| Compound | Symmetry | System | Functional | Remark | Result |
|---|---|---|---|---|---|
| a-Ga15Te61Se24 (at.%) | - | - | ML-r2SCAN+rVV10 | a learned potential made the glass | density 5.35 g/cm³ |
| hexagonal GaN(10-10)/monoclinic SrNb2O6(010) | - | - | ML-r2SCAN+rVV10 with HSE06 band edges | - | valence offset (film less substrate) 2.05 eV |
| Eu4Nb2O11 | P-1 | - | ML-G0W0 with spin-orbit coupling | - | predicted band gap 3.03 eV |
| orthorhombic Sr2Ta2O7(010) on top of orthorhombic YCuS2(001) | - | - | ML-r2SCAN+rVV10 | this method failed a lab check | work of separation 0.64 J/m² |
| CdMgSi2As4 | P21/c | - | ML-DD-r2SCANH with spin-orbit coupling | - | predicted band gap 1.81 eV |
| Ag9Sc7Er14Ca6Sr | P4mm | - | ML-r²SCAN | 4f levels left out | predicted band gap 0.00 eV |
| Mg2Tm5S8 | Immm | - | ML-r²SCAN | - | bulk modulus 86 GPa |
| BaLaSc2Te6W2 | Cmcm | - | ML-r2SCAN+rVV10 | - | mean lattice thermal conductivity with one isotope of each element at 300 K by the Boltzmann equation in r2SCAN 1.33 W/(m K) |
| crystalline Cr3V on amorphous HfO2 with 7 O/nm² between them | - | - | ML-r²SCAN | a learned potential made the glass | unrelaxed work of separation 2.96 J/m² |
| ZrBi2CaS6 | R-3m | (0001) facet | ML-r²SCAN | - | surface energy 0.07 J/m² |
| AlInMgY | Pmmm | migration of the Al interstitial, path: the easiest | ML-r2SCAN on a learned potential's paths | - | migration barrier 0.40 eV |
| Zn2CaCu2Si2 | P4/mmm | (100) surface | ML-r2SCAN+rVV10 | - | surface energy 1.35 J/m² |
| FeMnS5 | Imma | - | ML-r²SCAN | - | formation energy -0.44 eV per atom |
| crystalline Nb3YN4 gate electrode on amorphous Al2O3, with 7 O/nm² at the interface | - | - | ML-r²SCAN | a learned potential made the glass | unrelaxed work of separation 3.88 J/m² |
| cubic Ca2Ta2O7(100)/cubic Na2Se(110) | - | - | ML-r2SCAN+rVV10 with HSE06 band edges | - | valence offset (film less substrate) -0.37 eV |
| a-Al5Ge7Sb26Se62 (at.%) | - | - | an ML model of a learned potential | - | density 4.78 g/cm³ |
| SnHo2Te | I41/amd | (100) facet | ML-r²SCAN | - | work function 3.89 eV |
| Fe8La4Ca3Mg9O30 | P1 | (110) facet | ML-r2SCAN+U | - | surface energy 1.36 J/m² |
| NiPtTm | Pnma | (101) facet | ML-RPBE | - | adsorption energy of CO by RPBE -1.76 eV |
| crystalline Ti3ZrN4 gate electrode on amorphous HfO2, with 7 O/nm² at the interface | - | - | ML-r²SCAN | a learned potential made the glass; this method failed a lab check | effective work function 5.02 eV |
| Na3Li3Sc2F12 | Ia-3d | - | ML-r²SCAN | - | formation energy -3.57 eV per atom |
| orthorhombic LaAsTe(101)/cubic GeTe(100) | - | - | ML-r2SCAN+rVV10 with HSE06 band edges | - | valence offset (film less substrate) -0.33 eV |
| V3Cu gate electrode on amorphous HfSiO4 | - | - | ML-r²SCAN | a learned potential made the glass | unrelaxed work of separation 1.56 J/m² |
| Ta2AgBa3O9 | C2/m | - | ML-r²SCAN | - | electron effective mass 1.69 electron masses |
| Ru3Sr on amorphous Al2O3 with 4.5 O/nm² between them | - | - | ML-r²SCAN | a learned potential made the glass; this method failed a lab check | effective work function 3.46 eV |
| Hg0.5625Zn0.1875Cd0.25S0.75Se0.25/GaAs1−xSbx (x = 0.8125) heterojunction, pseudomorphic on In0.8125Al0.1875P(001) | - | - | ML-HSE06+SOC | this method failed a lab check | electron barrier from the first layer into the second 1.10 eV |
| a-(SiO2)0.621(Ta2O5)0.228(Sc2O3)0.152 | - | - | ML-r²SCAN | a learned potential made the glass | predicted gap with tail states 3.96 eV |
| Lu4Th3O12 | C2 | - | ML-r²SCAN | - | predicted band gap 4.69 eV |
| interface between amorphous Al0.8Tm0.2O1.5 and SiGe | - | - | ML-r2SCAN with hybrid band edges | a learned potential made the glass; this method failed a lab check; 4f levels left out | electron barrier 2.16 eV |
| Ti3Th3Y2N10 | P3 | temperature: 300 | ML-r²SCAN | - | mean lattice thermal conductivity with one isotope of each element at 300 K by the Boltzmann equation in r2SCAN 2.87 W/(m K) |
| Tl2KNp2O7 | I4/mmm | - | ML-r²SCAN | - | formation energy -2.48 eV per atom |
| BiMo2O6As | Cm | - | ML-r²SCAN | - | shear modulus 39.5 GPa |